Machine-learning estimates, not calculations

polar orthorhombic HfO2, nearest-neighbor pair of Li replacing a Hf atom and a C atom occupying an O site by ML-estimated HSE06 (remark: shallow levels aren't counted) -> charge transition level (0/-1) below the conduction band minimum 2.25 eV
cubic Y2O3, Ag on Y's site next to a vacancy of Y by ML-HSE06 (remark: shallow levels aren't counted) -> transition level below conduction band (-3/-4) 3.21 eV